Estimated by a model fitted to DFT

1. wurtzite AlN, Zn-Li pair (Zn_Al–Liᵢ): ML-HSE06 hybrid DFT binding energy (positive if they attract) (Fermi level at mid-gap) 0.91 eV
2. monoclinic Ga₂O₃, Zr-Co pair (Zr_Ga–Coᵢ): ML-estimated HSE06 hybrid DFT binding energy (positive if they attract) (Fermi level at the conduction band's bottom) -0.42 eV
3. monoclinic HfO₂, defect pair of In incorporated on the Hf sublattice and vanadium at an interstitial site: estimated HSE06 hybrid DFT binding energy (positive if they attract) (In_Hf(-1) + vanadium_i(-2) → In_Hf–vanadium_i(-3)) 0.21 eV
4. α-SnO in P4/nmm, N on O's site next to Ti on Sn's site: ML-predicted HSE06 hybrid DFT binding energy (positive if they attract) (Fermi level at mid-gap) -0.02 eV
5. c-Si, Li-Si pair (Liᵢ–Siᵢ): ML-predicted HSE06 hybrid DFT binding energy (positive if they attract) (between neutral defects) 1.2 eV
6. HfZrO4 in Pc, B on Zr's site next to Zr on Hf's site, an ordered alloy: ML-HSE06 hybrid DFT binding energy (positive if they attract) (B_Zr(-2) + Zr_Hf(-1) → B_Zr–Zr_Hf(-3)) 0.49 eV
7. zinc-blende InP in No. 216, N-vacancy pair (N_P–Va_P): ML-estimated HSE06 hybrid DFT binding energy (positive if they attract) (N_P(0) + v_P(-1) → N_P–v_P(-1)) 0.16 eV
8. rutile SnO2 in P42/mnm, Sb on Sn's site next to interstitial vanadium (V, which isn't a vacancy): ML-HSE06 hybrid DFT binding energy (positive if they attract) (Sb_Sn(+1) + vanadium_i(0) + e⁻ → Sb_Sn–vanadium_i(0)) 0.17 eV
9. 4H-SiC in No. 186, Cu-Y pair (Cu_C–Y_C): estimated HSE06 hybrid DFT binding energy (positive if they attract) (Fermi level at the valence band's top) 0.87 eV
10. alpha-quartz SiO2 in P3221, Li on Si's site next to interstitial Cu: ML-estimated HSE06 hybrid DFT binding energy (positive if they attract) (Li_Si(0) + Cu_i(+1) → Li_Si–Cu_i(+1)) 3.36 eV
11. zircon (ZrSiO₄), La-Nb pair (La_Zr–Nb_Si): ML-HSE06 hybrid DFT binding energy (positive if they attract) (Fermi level at mid-gap) 0.41 eV
12. zinc-blende ZnS in No. 216, Y-Mn pair (Y_Zn–Mnᵢ): ML-predicted HSE06 hybrid DFT binding energy (positive if they attract) (between neutral defects) 1.01 eV
13. molybdenite (MoS₂) in No. 194, Mn-Mo pair (Mnᵢ–Moᵢ): ML-predicted HSE06 hybrid DFT binding energy (positive if they attract) (Mn_i(0) + Mo_i(+1) → Mn_i–Mo_i(+1)) 1.04 eV
14. zinc-blende GaP, Te-Te pair (Te_P–Te_P): estimated HSE06 hybrid DFT binding energy (positive if they attract) (Te_P(+1) + Te_P(+1) → Te_P–Te_P(+2)) -0.41 eV
15. argutite (GeO₂), Ga-Ti pair (Ga_Ge–Ti_Ge): estimated HSE06 hybrid DFT binding energy (positive if they attract) (between neutral defects) 0.07 eV
16. sinoite (Si₂N₂O), vacancy-H pair (Va_N–Hᵢ): surrogate HSE06 hybrid DFT binding energy (positive if they attract) (between neutral defects) 4.28 eV
17. tetragonal SrTiO₃, Ga-S pair (Ga_Sr–S_O): ML-estimated HSE06 hybrid DFT binding energy (positive if they attract) (Ga_Sr(+1) + S_O(+4) → Ga_Sr–S_O(+5)) 0.96 eV
18. rock-salt MgO, Zn-H pair (Zn_Mg–Hᵢ): surrogate HSE06 hybrid DFT binding energy (positive if they attract) (Zn_Mg(+1) + H_i(+1) → Zn_Mg–H_i(+2)) -0.17 eV
19. cubic BAs, Be-Y pair (Be_B–Y_B): ML-HSE06 hybrid DFT binding energy (positive if they attract) (Be_B(-1) + Y_B(0) → Be_B–Y_B(-1)) 0.05 eV
20. c-In₂O₃, F-Lu pair (F_O–Lu_In): ML-HSE06 hybrid DFT binding energy (positive if they attract) (Fermi level at the host's own trapped hole's level) 0.06 eV
21. β-Si₃N₄, B-Br pair (B_Si–Br_N): ML-predicted HSE06 hybrid DFT binding energy (positive if they attract) (B_Si(-1) + Br_N(+2) → B_Si–Br_N(+1)) 2.67 eV
22. zinc-blende GaAs in F-43m, Si on As's site next to interstitial C: ML-estimated HSE06 hybrid DFT binding energy (positive if they attract) (between neutral defects) 1.22 eV
23. monoclinic ZrO₂ in No. 14, Zn-H pair (Zn_Zr–Hᵢ): ML-HSE06 hybrid DFT binding energy (positive if they attract) (Zn_Zr(-2) + H_i(+1) → Zn_Zr–H_i(-1)) 1.08 eV
24. hafnon (HfSiO₄), Ba-Ni pair (Ba_Hf–Ni_Hf): ML-estimated HSE06 hybrid DFT binding energy (positive if they attract) (Ba_Hf(-2) + Ni_Hf(0) → Ba_Hf–Ni_Hf(-2)) 1.01 eV
25. C-type Y₂O₃, Sc-O pair (Sc_Y–Oᵢ): surrogate HSE06 hybrid DFT binding energy (positive if they attract) (Sc_Y(0) + O_i(0) → Sc_Y–O_i(0)) 0.21 eV
26. rhombohedral LaAlO₃ in No. 167, defect pair of a native La interstitial and vanadium at an interstitial site: estimated HSE06 hybrid DFT binding energy (positive if they attract) (La_i(+3) + vanadium_i(+3) → La_i–vanadium_i(+6)) -0.99 eV
27. diamond (C), defect pair of As at a substitutional site and vanadium at an interstitial site: estimated HSE06 hybrid DFT binding energy (positive if they attract) (Fermi level at the conduction band's bottom) 2.94 eV
28. indium gallium zinc oxide (InGaZnO₄) in No. 10, F-Ta pair (F_O–Ta_In), ordered mixed crystal: surrogate HSE06 hybrid DFT binding energy (positive if they attract) (F_O(+1) + Ta_In(+2) → F_O–Ta_In(+3)) -0.61 eV
29. tungstenite (WS₂) in No. 194, Se-C pair (Se_S–Cᵢ): estimated HSE06 hybrid DFT binding energy (positive if they attract) (Se_S(0) + C_i(+2) → Se_S–C_i(+2)) 0.06 eV
30. corundum (Al₂O₃), Na-Cu pair (Na_Al–Cuᵢ): ML-HSE06 hybrid DFT binding energy (positive if they attract) (Na_Al(-2) + Cu_i(+1) → Na_Al–Cu_i(-1)) 1.26 eV
31. calcium fluoride (CaF₂) in No. 225, Cu-S pair (Cu_Ca–S_F): estimated HSE06 hybrid DFT binding energy (positive if they attract) (between neutral defects) 2.65 eV
32. h-BN, Ga-Zr pair (Ga_B–Zr_B): ML-predicted HSE06 hybrid DFT binding energy (positive if they attract) (Ga_B(0) + Zr_B(+1) → Ga_B–Zr_B(+1)) 0.24 eV